Machine-learning estimates.

Task: estimate the ML-r²SCAN+rVV10 result for the In(101)–TaB(111) interface (remark: this method failed a lab check).
Answer: work of separation (WoS) 2.24 J m⁻²